These notes report only estimates from a machine-learned model of what the named methods would give, not calculations or measurements. Some random noise has been added.

In the case of interstitial Cu where PtGe (MnP type) meets Si(111) (remark: an idealized interface), the bulk-to-interface segregation energy from ML-estimated r2SCAN is about -1.81 eV.
The value we adopt for the ML-estimated r2SCAN segregation energy (minimum dopant energy over interface sites minus its energy within the semiconductor) of the HfSi (FeB type)/SiGe(110) heterointerface hosting an extra Pd atom between lattice sites (remark: an idealized interface) is about -2.0 eV.
ML-estimated r2SCAN | an interstitial Cu atom at the buried interface of Pt3Si-covered Ge(111) (remark: an idealized interface) | segregation energy | about -2.22 eV
The bulk-to-interface segregation energy for the In_Si substitutional defect at the W (bcc)/Si(110) interface (remark: an idealized interface), according to ML-estimated r2SCAN, is about -1.2 eV.
The interfacial dopant segregation energy for Bi at a site normally held by Si located at the Si(111)/Cu boundary (remark: an idealized interface), according to ML-estimated r2SCAN, is -0.6 eV.
The ML-estimated r2SCAN data give the solute segregation energy (energy with the dopant at its preferred interface site less that with it in the semiconductor) for one S atom in place of a host Si atom at the junction of Ta3Sn and Si(110) (remark: an idealized interface) as -2.7 eV.
The segregation energy (minimum dopant energy over interface sites minus its energy within the semiconductor) that ML-estimated r2SCAN assigns to a substitutional Se atom in the interfacial region of Ca/Si(110) (remark: an idealized interface) is about -2.78 eV.
Within ML-estimated r2SCAN, the dopant segregation energy for a substitutional Mg atom at the Ge(001) face beneath a layer of In (body-centred tetragonal) (remark: an idealized interface) comes to -1.2 eV.
ML-estimated r2SCAN puts the dopant segregation energy (best interface site relative to the semiconductor interior, negative if the interface is preferred) for N on a host lattice site at the interface of Si(001) with an overlayer of BaSi (remark: an idealized interface) at -2.6 eV.
The value we adopt for the ML-estimated r2SCAN bulk-to-interface segregation energy of an interstitial F atom at the buried interface of TiIr (relaxed from COD 1523519)-covered Ge(001) (remark: an idealized interface) is about -1.7 eV.
Note that the ML-estimated r2SCAN dopant segregation energy for a single Na interstitial at the LaOs2 (relaxed from COD 1537874)/Si(111) interface (remark: an idealized interface) is -1.3 eV.
Our ML-estimated r2SCAN estimate of the best-site segregation energy (interface minus semiconductor interior) for B occupying one Si site where YGe meets Si(111) (remark: an idealized interface) is about -0.6 eV.
In the ML-estimated r2SCAN description of a single Ag interstitial placed at the amorphous AlO1.29N0.14-on-Si(001) interface (remark: an idealized interface; a learned potential made the glass), the energy of segregation (dopant at the optimal interface site minus dopant in the semiconductor) is -1.3 eV.
Property: segregation energy per dopant atom; system: Te occupying one Si site at the Pb/Si(001) interface (remark: an idealized interface); ML-estimated r2SCAN value: -2.7 eV.
